Compound, Symmetry, Theory, Energy width ΔE of the hyperbolic window [eV]
Y3Sc3NiPt3Rh18, "Cmmm, #65", ML-r²SCAN, 0.00
VSc, "I41/amd, #141", ML-r²SCAN, 0.00
Ba4Ga3Ir2Pb9, "P-3m1, #164", ML-r²SCAN, 0.00
Ti2Ni2IrPtAl2, P-3m1, ML-r²SCAN, 0.00
Al3Pd2Zn, "P4/mmm, #123", ML-r²SCAN, 0.00
Zr6ScP2, "P-62m, #189", ML-r²SCAN, 0.00
Ba2Ni4In3Sb, P-4m2, ML-r²SCAN, 0.00
Ag6Rh3Ta2, C2/m, ML-r²SCAN, 0.00
NbInGa3PdW9, "P63/mmc, #194", ML-r²SCAN, 0.00
V5CrFe4, "P4/mmm, #123", ML-r²SCAN, 0.00
Mg5TiAg3Ru3, "P-3m1, #164", ML-r²SCAN, 0.00
Sc6As3TeO2, "C2/m, #12", ML-r²SCAN, 0.01
La2Sc4Al3InSiPt4, "I4mm, #107", ML-r²SCAN, 0.00
VNi12Sn3, "P4/mmm, #123", ML-r²SCAN, 0.00
Ti5Fe4Zn, P4/mmm, ML-r²SCAN, 0.00
MoRh2Pd, "Ama2, #40", ML-r²SCAN, 0.00
Ba2Sc4GaCu2Rh2, R-3m, ML-r²SCAN, 0.00
Hf2RhSi2, "P4/mbm, #127", ML-r²SCAN, 0.00
Ba2Ta2Ti5, "Fddd, #70", ML-r²SCAN, 0.00
Hf14Ti7Zn43In2Co, P6/mmm, ML-r²SCAN, 0.00
Cs2AgH4, "I4/mmm, #139", ML-r²SCAN, 0.90
SrGa3GeP3Ru8, P4/mmm, ML-r²SCAN, 0.00
ScMg5In2, "Amm2, #38", ML-r²SCAN, 0.00
NiCo3Al2, "P4/mmm, #123", ML-r²SCAN, 0.00
YCu8In3, Pbcn, ML-r²SCAN, 0.00
PdCr4Se8, P63/mmc, ML-r²SCAN, 0.00
Ti5Ni2Pt, Imma, ML-r²SCAN, 0.00
NbV10In5Rh6W8, "P4/mmm, #123", ML-r²SCAN, 0.00
CaMn5Ga6, "Pcca, #54", ML-r²SCAN, 0.00
MnPd9Pt2, "P4/mmm, #123", ML-r²SCAN, 0.00
PtCu2Zn6, "P-3m1, #164", ML-r²SCAN, 0.00
Sc3Mn9Nb5MoRh16, "P4mm, #99", ML-r²SCAN, 0.00